# Estimates from a network trained on simulations for known or invented materials (not first-principles results)

Compound, Space group, Theory, me* along c [m0]
CaLa2TiN4 (calcium lanthanum titanium nitride), Fdd2, ML-r2SCAN meta-GGA, 0.8
Ga2VO8P, P-4, ML-r2SCAN meta-GGA, 10
Cd2PdOsO6 (cadmium palladium osmium oxide), C2/m, ML-r2SCAN meta-GGA, 1.3
BiNUO6, P-31c, ML-r²SCAN+U, 18
Y2VO8As, I-4m2, ML-r2SCAN meta-GGA, 1.9
LaAlV2O8, P-3m1, ML-r2SCAN meta-GGA, 7
BiLuN2O8, P-3m1, ML-r2SCAN meta-GGA, 4
Ca3Pd2O6, C2/c, ML-r2SCAN meta-GGA, 2.6
Tl2Si3Pb2O9, P1, ML-r2SCAN meta-GGA, 0.8
AcCrMoO6, P312, ML-r²SCAN+U, 2.3
YFICl, P63mc, ML-r²SCAN+rVV10, 4
KSm(SO4)2·H2O, P2_1/c, ML-r2SCAN meta-GGA, 0.9
C12H8Br2TiN4, Pnnm, ML-r²SCAN+rVV10, 3
Sr3Al4O9, R32, ML-r2SCAN meta-GGA, 0.5
Ba3SrTm8Mg4S20, Immm, ML-r²SCAN+U, 0.9
magnesium sulphate, Cmce, ML-r2SCAN meta-GGA, 0.5